Approximate values from a learned model for possibly hypothetical materials (not first-principles results)

When amorphous Y48Si36Al16 oxide is calculated with an ML model of a learned potential, the density is 3.90 g/cm³.
When a-Ge13Sb27Te14Se46 (at.%) is calculated with an ML model of a learned potential, the density is 5.00 g/cm³.
We ran an ML model of a learned potential on a-(SiO2)0.94(BaO)0.06 and found that its density is 2.38 g/cm³.
We ran an ML model of a learned potential on a-As50Te42S8 (at.%) and found that its density is 5.05 g/cm³.
When a-As50Sb17Se14S19 (at.%) is calculated with an ML model of a learned potential, the density is 4.42 g/cm³.
We ran an ML model of a learned potential on a-(SiO2)0.785(SrO)0.168(Y2O3)0.047 and found that its density is 2.86 g/cm³.
When amorphous Ti57Sb29Al14 oxide is calculated with an ML model of a learned potential, the density is 4.26 g/cm³.
When amorphous Sb58Sr25Al17 oxide is calculated with an ML model of a learned potential, the density is 4.33 g/cm³.